Ga$_2$Ge$_2$O$_8$PbSr (P2$_1$2$_1$2$_1$) by ML-r2SCAN meta-GGA → hole effective mass 4.5 m0
Cu (001)/fluorite-type CaF$_2$ (111) interface by ML-r2SCAN+rVV10 (remark: this method failed a lab check) → interfacial work of separation 0.45 J m-2